{"formula": "lithium ammonium monofluorophosphate", "sg": "P2_1/c, no. 14", "xc": "ML-r²SCAN+rVV10", "modulus of rigidity (G) [GPa]": 17.8}
{"formula": "amorphous Si0.7Hf0.3O1.71N0.19–monolayer MoS2 interface", "xc": "ML-r²SCAN with hybrid band edges", "remark": "a learned potential made the glass; this method failed a lab check", "band offset CBM(Si0.7Hf0.3O1.71N0.19) − CBM(MoS2) [eV]": 2.63}
{"formula": "amorphous As18Si23Se36S23", "xc": "ML-HSE", "remark": "a learned potential made the glass", "predicted band gap excluding tail states [eV]": 2.82}
{"formula": "Ba3HgO4", "sg": "P-43m", "xc": "ML-r²SCAN and r²SCAN+rVV10", "static εr": 11.8}
{"formula": "C6H10AsO5P", "sg": "P-1", "xc": "ML-r²SCAN+rVV10", "effective mass (holes) [mₑ]": 8.0}
{"formula": "Ti16Sn8O47Se", "sg": "Cm", "xc": "ML-HSE", "predicted Eg [eV]": 2.17}
{"formula": "P in Ir at 650 K", "xc": "ML-r²SCAN", "grain boundary segregation free energy [eV]": -1.78}
{"formula": "Ti5Zn4GaAgRh3", "sg": "R-3m, no. 166", "xc": "ML-GGA-PBEsol", "E_form [eV per atom]": -0.45}
{"formula": "Os(0001) in contact with Zr-terminated orthorhombic perovskite-structured SrZrO3(101)", "xc": "ML-r²SCAN+rVV10 with HSE06 band edges", "barrier height ΦBn [eV]": 2.34}
{"formula": "MgRuO3", "sg": "Pnma, no. 62", "xc": "ML-r²SCAN", "remark": "without LO-TO splitting", "top zone-centre optical mode [1/cm]": 677}
{"formula": "iridium(III) sulfide", "sg": "Pbcn, no. 60", "xc": "ML-HSE", "ε_inf": 13.5}
{"formula": "CuBaSn", "sg": "Cm, no. 8", "xc": "ML-r²SCAN", "plasma frequency ωp [eV]": 2.34}
{"formula": "La6Hf14Mo2C2N17 (110)", "sg": "P4mm, no. 99", "xc": "ML-r²SCAN", "adsorption energy E_ads of F at the r2SCAN level [eV]": -2.80}
{"formula": "La2SbO5F", "sg": "P2_1/c, no. 14", "xc": "ML-r²SCAN", "E_form [eV per atom]": -3.11}
{"formula": "CaLa2MgZn2", "sg": "R-3m, no. 166", "xc": "ML-r²SCAN", "bulk modulus B [GPa]": 36.8}
{"formula": "F-43m BN(100) on Pnma La2TiO5(100)", "xc": "ML-r²SCAN+rVV10 with HSE06 band edges", "band offset VBM(BN) − VBM(La2TiO5) [eV]": 2.03}